Properties predicted by machine learning.

compound, symmetry, functional, remark, result
LaEr6Si4, No. 187, ML-r2SCAN, -, ħω_p 1.98 eV
amorphous Si0.9Ga0.1O1.67N0.19 on Ge, -, ML-r2SCAN with hybrid band edges, a learned potential made the glass; this method failed a lab check, "conduction band offset (CBO, Si0.9Ga0.1O1.67N0.19 relative to Ge) 3.85 eV"